Estimates for ideal, clean interfaces

Calculations on Ag (001) on top of Cu2O (111) with estimated r2SCAN+rVV10 (remark: this method failed a lab check: a work of adhesion's change between two substrates) yield an ideal work of separation (W_sep) of 1.68 J m⁻².
With estimated r2SCAN+rVV10, we obtain for Cd (0001) [P6_3/mmc] on CaMoO4 (001) [I4_1/a] (remark: this method failed a lab check: work of separation) a separation work of 0.47 J m⁻².